Machine-learning estimates, not calculations

{"formula": "hafnon, HfSiO4", "case": "V_Hf defect in the first coordination shell of substitutional In on the Si site", "xc": "estimated HSE06", "remark": "shallow levels aren't counted", "transition level for +1/0 relative to the VBM [eV]": 0.93}
{"formula": "α-Al2O3", "case": "Be_Al-V_Al complex", "xc": "ML-estimated HSE06", "remark": "shallow levels aren't counted", "(-2/-3) level measured from the valence band maximum [eV]": 2.18}
{"formula": "monoclinic ZrO2", "case": "F on O's site next to S on O's site", "xc": "ML-HSE06", "fixed-charge binding energy for F_O(+1) + S_O(0) → F_O–S_O(+1) [eV]": 0.23}
{"formula": "bixbyite Y2O3", "case": "Sb atom occupying an Y site beside C on the O site", "xc": "ML-HSE06", "complex binding energy, C_O(+1) + Sb_Y(0) → C_O–Sb_Y(+1) [eV]": 2.76}
{"formula": "GaN", "case": "Si incorporated on the Ga sublattice next to the vanadium interstitial", "xc": "surrogate HSE", "remark": "shallow levels aren't counted", "E(+3/+4) - E_VBM [eV]": 0.76}
{"formula": "4H-SiC", "case": "nearest-neighbor pair of a vacancy on the C site and As on the C site", "xc": "estimated HSE06", "remark": "shallow levels aren't counted", "0/-1 thermodynamic level (from VBM) [eV]": 2.29}
{"formula": "zinc-blende GaAs", "case": "nearest-neighbour pair of an extra H atom between lattice sites and the Li interstitial", "xc": "ML-estimated HSE06", "binding energy with the Fermi level at the conduction band's bottom [eV]": 0.8}
{"formula": "rock-salt MgO", "case": "Sb interstitial in charge state +3", "xc": "ML-estimated HSE06", "migration barrier [eV]": 2.12}
{"formula": "hexagonal La2O3", "sg": "P-3m1", "case": "nearest-neighbour pair of Hf substituting for La and N at an interstitial site", "xc": "surrogate HSE06", "energy lowering upon pairing, Hf_La(+1) + N_i(-1) → Hf_La–N_i(0) [eV]": 0.68}
{"formula": "ZnTe", "sg": "F-43m", "case": "N_int in charge state +1, zinc-blende", "xc": "estimated r2SCAN", "migration barrier [eV]": 0.78}
{"formula": "Ge", "sg": "Fd-3m", "case": "migration of interstitial Cu, diamond-cubic, charge 0", "xc": "ML-predicted HSE06", "diffusion barrier [eV]": 0.14}
{"formula": "beta-Si3N4", "sg": "P63/m", "case": "Zr_Si substitution next to an extra, interstitial Fe atom", "xc": "ML-HSE06", "remark": "shallow levels aren't counted", "transition level above valence band (0/-1) [eV]": 4.24}
{"formula": "ceria (CeO2)", "sg": "Fm-3m", "case": "nearest-neighbor pair of N substituting for O and Ga substituting for Ce", "xc": "ML-HSE06", "binding energy with pair and constituents neutral [eV]": 1.87}
{"formula": "monoclinic HfO2", "sg": "P21/c", "case": "B_Hf substitution next to an extra, interstitial Ni atom", "xc": "ML-predicted HSE06", "binding energy for B_Hf(-2) + Ni_i(-1) → B_Hf–Ni_i(-3) [eV]": 1.96}
{"formula": "SnO", "sg": "P4/nmm", "case": "+3 state of interstitial La atoms, tetragonal", "xc": "ML-predicted r2SCAN", "migration barrier [eV]": 1.17}
{"formula": "C", "sg": "Fd-3m", "case": "single F interstitial paired with the C vacancy at nearest-neighbour distance", "xc": "ML-estimated HSE06", "binding energy (positive if they attract) (Fermi level at the valence band's top) [eV]": 5.55}
{"formula": "α-quartz SiO2", "case": "Hf on Si's site next to Se on O's site", "xc": "ML-predicted HSE06", "remark": "shallow levels aren't counted", "+2/+1 charge-state transition energy above the VBM [eV]": 1.34}
{"formula": "h-BN", "sg": "P63/mmc", "case": "F_i-Na_i pair", "xc": "estimated HSE06", "association energy for F_i(0) + Na_i(+1) → F_i–Na_i(+1) [eV]": 0.88}
{"formula": "wurtzite AlN", "sg": "P63mc", "case": "single Li atom replacing Al next to Sn substituting for Al", "xc": "ML-estimated HSE06", "pair binding energy at total charge -3 [eV]": -0.57}
{"formula": "rock-salt TaC", "case": "vacancy-assisted Ge on C sites (with V_C)", "xc": "ML-predicted r2SCAN", "migration barrier [eV]": 4.28}
{"formula": "rutile GeO2", "case": "Si substituting for Ge adjacent to Li occupying one Ge site", "xc": "ML-predicted HSE06", "charge-conserving binding energy for Li_Ge(-1) + Si_Ge(0) → Li_Ge–Si_Ge(-1) [eV]": 0.38}
{"formula": "In0.5Ga0.5As, with In and Ga in alternate (001) planes (the real alloy is mostly random)", "case": "N atom at an interstitial site beside a Zn atom occupying a Ga site", "xc": "ML-HSE06", "neutral-state association energy [eV]": 0.87}
{"formula": "bixbyite In2O3", "case": "Ti_In substitution paired with a C_i interstitial", "xc": "ML-estimated HSE06", "binding energy at E_F = the conduction band's bottom [eV]": 0.64}
{"formula": "anatase TiO2", "case": "Zn_Ti-Be_i pair", "xc": "ML-estimated HSE06", "binding energy (attraction positive) for Zn_Ti(0) + Be_i(+2) → Zn_Ti–Be_i(+2) [eV]": 0.39}